Machine-learning estimates, not calculations

1. SnO2 in P42/mnm, migration of interstitial Ta, rutile, charge +4: ML-predicted HSE06 migration barrier 1.37 eV
2. 3C-SiC in F-43m, single Pd atom replacing C paired with a single F interstitial at nearest-neighbour distance: ML-predicted HSE06 reaction energy gain for Pd_C(+2) + F_i(-1) → Pd_C–F_i(+1) 1.9 eV
3. beta-Si3N4 in P63/m, substitutional Na on the Si sublattice beside Ca in place of one Si atom: ML-estimated HSE06 binding energy evaluated at mid-gap -1.05 eV
4. hafnon, HfSiO4, P-on-O substitution directly beside W occupying one Si site: surrogate HSE06 neutral complex dissociation energy 2.8 eV
5. HfO2 in Pca21, Ta_Hf-N_i pair: surrogate HSE06 (remark: shallow levels aren't counted) -4/-5 level relative to the VBM 5.76 eV
6. diamond-cubic Ge in Fd-3m, complex of N at a site normally held by Ge and interstitial F at nearest-neighbour separation: ML-HSE06 binding energy of the pair in charge state -2 0.31 eV
7. ZrO2 in P42/nmc, In atom at an interstitial site with charge +1, tetragonal: ML-predicted r2SCAN migration barrier 1.57 eV
8. bixbyite In2O3, nearest-neighbor pair of interstitial Cl and a Mo atom occupying an In site: surrogate HSE06 (remark: shallow levels aren't counted) transition level above valence band (+4/+3) 1.2 eV
9. zircon, ZrSiO4, Si substituting for O with an interstitial Cr atom as its nearest neighbour: ML-HSE06 (remark: shallow levels aren't counted) ε(0/-1) referenced to the valence band edge 4.41 eV
10. diamond, nearest-neighbour pair of one Sc atom in place of a host C atom and a single Ge atom replacing C: ML-HSE06 binding energy, neutral complex from neutral partners -0.13 eV
11. zinc-blende CdTe in F-43m, Ba on Cd's site next to Sb on Cd's site: ML-HSE06 binding energy (positive if they attract) (Fermi level at the conduction band's bottom) 0.12 eV
12. 2H-MoS2, O_S-C_i pair: surrogate HSE06 complex binding energy for total charge +1 0.86 eV
13. MgO in Fm-3m, As migration by the interstitial mechanism, rock-salt, charge +1: surrogate r2SCAN energy barrier for diffusion (excluding formation) 0.86 eV
14. silicon, Y on Si's site next to interstitial Na: estimated HSE06 (remark: shallow levels aren't counted) +2/+1 transition level relative to the CBM (downward) 1.13 eV
15. zinc-blende InP, In on P's site next to Re on In's site: ML-HSE06 binding energy (positive if they attract) (In_P(0) + Re_In(+1) → In_P–Re_In(+1)) 1.43 eV
16. La2O3 in P-3m1, vacancy-assisted P on O sites (with V_O) carrying total charge +3, hexagonal: ML-HSE06 migration enthalpy 1.51 eV
17. Hf0.5Zr0.5O2 in hafnia's polar orthorhombic form, with Hf and Zr in alternate (001) planes, complex of N at a site normally held by O and the Fe_Hf substitutional defect at nearest-neighbour separation: ML-predicted HSE06 binding energy for Fe_Hf(-1) + N_O(+4) → Fe_Hf–N_O(+3) 2.02 eV
18. sphalerite ZnTe, Si atom occupying a Zn site paired with an O interstitial: surrogate HSE06 (remark: shallow levels aren't counted) transition level below conduction band (+2/0) 1.07 eV
19. bulk 2H-WS2, O interstitial and an extra O atom between lattice sites side by side: estimated HSE06 (remark: shallow levels aren't counted) charge transition level (0/-2) below the conduction band minimum 0.33 eV
20. wurtzite AlN in P63mc, Ca at an Al site next to Mn replacing an Al atom: surrogate HSE06 (remark: shallow levels aren't counted) position of the 0/-1 level above the VBM 1.86 eV
21. TiO2 in P42/mnm, migration of interstitial H, rutile, charge -1: surrogate r2SCAN rate-limiting migration barrier 0.8 eV
22. TaN in P-6m2, Hf(Ta) diffusing via V(Ta), WC-type: ML-predicted r2SCAN kinetic barrier to long-range diffusion 4.09 eV
23. hexagonal GaN, Ti_Ga-Y_Ga complex: estimated HSE06 (remark: shallow levels aren't counted) +1/0 ionization level above the VBM 2.89 eV
24. monoclinic Ga2O3, Cu on Ga's site next to In on Ga's site: estimated HSE06 binding energy with pair and constituents neutral 0.05 eV